{"compound": "film of a-Al0.5Ca0.5O0.76N0.33 on 3C-SiC", "method": "ML-r²SCAN with hybrid band edges", "remark": "a learned potential made the glass; this method failed a lab check", "conduction-edge offset (insulator relative to the semiconductor) [eV]": 1.97}
{"compound": "film of a-LuO1.09N0.27 on Si", "method": "ML-r²SCAN with hybrid band edges", "remark": "a learned potential made the glass; this method failed a lab check", "conduction-edge offset (insulator relative to the semiconductor) [eV]": 1.33}
{"compound": "film of a-Al0.8Ca0.2O1.02N0.25 on InSb", "method": "ML-r²SCAN with hybrid band edges", "remark": "a learned potential made the glass; this method failed a lab check", "conduction-edge offset (insulator relative to the semiconductor) [eV]": 3.09}
{"compound": "film of a-Hf0.6Ti0.4O2 on Ge", "method": "ML-r²SCAN with hybrid band edges", "remark": "a learned potential made the glass; this method failed a lab check", "conduction-edge offset (insulator relative to the semiconductor) [eV]": 1.79}
{"compound": "film of a-Mg2Y2O5 on SiGe", "method": "ML-r²SCAN with hybrid band edges", "remark": "a learned potential made the glass; this method failed a lab check", "conduction-edge offset (insulator relative to the semiconductor) [eV]": 1.99}
{"compound": "film of a-Hf0.6Ge0.4O2 on GaN", "method": "ML-r²SCAN with hybrid band edges", "remark": "a learned potential made the glass; this method failed a lab check", "conduction-edge offset (insulator relative to the semiconductor) [eV]": 1.71}
{"compound": "film of a-Ta0.9Si0.1O2.45 on 1L MoS2", "method": "ML-r²SCAN with hybrid band edges", "remark": "a learned potential made the glass; this method failed a lab check", "conduction-edge offset (insulator relative to the semiconductor) [eV]": 1.12}
{"compound": "film of a-Tb0.7Pr0.3O1.5 on 1L MoS2", "method": "ML-r²SCAN with hybrid band edges", "remark": "a learned potential made the glass; this method failed a lab check; 4f levels left out", "conduction-edge offset (insulator relative to the semiconductor) [eV]": 3.40}
{"compound": "film of a-Lu0.7B0.3O1.29N0.14 on GaN", "method": "ML-r²SCAN with hybrid band edges", "remark": "a learned potential made the glass; this method failed a lab check", "conduction-edge offset (insulator relative to the semiconductor) [eV]": 2.03}
{"compound": "amorphous AlDyO3 on Ge", "method": "ML-r²SCAN with hybrid band edges", "remark": "a learned potential made the glass; this method failed a lab check; 4f levels left out", "conduction-edge offset (insulator relative to the semiconductor) [eV]": 2.83}
{"compound": "film of a-Ba0.8Si0.2O1.2 on GaN", "method": "ML-r²SCAN with hybrid band edges", "remark": "a learned potential made the glass; this method failed a lab check", "conduction-edge offset (insulator relative to the semiconductor) [eV]": 1.35}
{"compound": "film of a-Nb2Zr2O9 on 1L WS2", "method": "ML-r²SCAN with hybrid band edges", "remark": "a learned potential made the glass; this method failed a lab check", "conduction-edge offset (insulator relative to the semiconductor) [eV]": 0.42}